Estimates for ideal, clean interfaces

Crystal & Method & Remark & Result \\
\hline
face-centered cubic Au(111) grown on inverse perovskite Ti3AlN(110) & surrogate r²SCAN+rVV10 & - & ideal work of separation (W_sep) 4.14 J/m^2 \\
tetragonal AlGaAs2(100) [zincblende (110)] grown on orthorhombic LaGaO3(100) & surrogate r²SCAN+rVV10 & - & ideal work of separation (W_sep) 2 J/m^2 \\
orthorhombic YGe(010) grown on orthorhombic Pb2OClF(111) & surrogate r²SCAN+rVV10 & this method failed a lab check: work of separation & ideal work of separation (W_sep) 1.59 J/m^2 \\
hexagonal Sc5Ge3(10-10) grown on tetragonal CuAl2(101) & surrogate r²SCAN+rVV10 & - & ideal work of separation (W_sep) 2.78 J/m^2 \\
tetragonal BaO2(001) grown on orthorhombic La3TaO7(100) & surrogate r²SCAN+rVV10 & - & ideal work of separation (W_sep) 0.7 J/m^2 \\
Fm-3m ScSb(100) on R-3m B13C2(01-15) & surrogate r²SCAN+rVV10 & - & ideal work of separation (W_sep) 1.97 J/m^2 \\
orthorhombic La2TiO5(001) grown on cubic ZnTe(110) & surrogate r²SCAN+rVV10 & - & ideal work of separation (W_sep) 0.58 J/m^2 \\
D03-ordered Fe3Al(110) grown on orthorhombic BaPdS2(010) & surrogate r²SCAN+rVV10 & this method failed a lab check: work of separation & ideal work of separation (W_sep) 1.54 J/m^2 \\
cubic Sr3SnO(100) grown on cubic Cs2TeCl6(110) & surrogate r²SCAN+rVV10 & this method failed a lab check: work of separation & ideal work of separation (W_sep) 1.85 J/m^2 \\
Pnma Ni2Si(100) on I4/mmm SrO2(001) & surrogate r²SCAN+rVV10 & this method failed a lab check: work of separation & ideal work of separation (W_sep) 2.68 J/m^2 \\
tetragonal Ba4Sb2O(001) grown on tetragonal ZnGa2S4(100) & surrogate r²SCAN+rVV10 & - & ideal work of separation (W_sep) 0.56 J/m^2 \\
tetragonal W2B(001) grown on trigonal Co2AlSi2(01-11) & surrogate r²SCAN+rVV10 & - & ideal work of separation (W_sep) 4.87 J/m^2 \\
tetragonal Ni3P(101) grown on hexagonal Cd(0001) & surrogate r²SCAN+rVV10 & - & ideal work of separation (W_sep) 2.05 J/m^2 \\
Rh(111) on a GaN(10−10) substrate & surrogate r²SCAN+rVV10 & this method failed its lab check & separation work 2.52 J/m^2 \\
CaCu5-type ThIr5(0001) grown on cubic SrN2O6(111) & surrogate r²SCAN+rVV10 & this method failed a lab check: work of separation & ideal work of separation (W_sep) 0.86 J/m^2 \\
orthorhombic BaAu2P4(001) grown on orthorhombic RuSb2(110) & surrogate r²SCAN+rVV10 & - & ideal work of separation (W_sep) 1.28 J/m^2 \\
orthorhombic VB(010) grown on inverse perovskite Ti3AlN(110) & surrogate r²SCAN+rVV10 & - & ideal work of separation (W_sep) 5.43 J/m^2 \\
CoAl(110) on a LaB6(111) substrate & surrogate r²SCAN+rVV10 & this method has passed no lab check, and failed one on pairs that react & separation work 2.19 J/m^2 \\
P63/mcm Zr5Ge3(10-10) on Fd-3m NdPt2(110) & surrogate r²SCAN+rVV10 & - & ideal work of separation (W_sep) 4.06 J/m^2 \\
tetragonal CoSn2(110) grown on hexagonal Ti(10-10) & surrogate r²SCAN+rVV10 & - & ideal work of separation (W_sep) 3.76 J/m^2 \\
cubic TiN(100) grown on cubic TiRu(111) & surrogate r²SCAN+rVV10 & - & ideal work of separation (W_sep) 2.62 J/m^2 \\
cubic LaZn(110) grown on TaN(10-11) (P-62m) & surrogate r²SCAN+rVV10 & - & ideal work of separation (W_sep) 2.79 J/m^2 \\
body-centered cubic W(110) grown on ζ-Fe2N-type V2C(111) & surrogate r²SCAN+rVV10 & - & ideal work of separation (W_sep) 4.91 J/m^2 \\
rhombohedral Ga2O3(10-11) grown on rhombohedral Al2O3(01-12) & surrogate r²SCAN+rVV10 & - & ideal work of separation (W_sep) 1.94 J/m^2 \\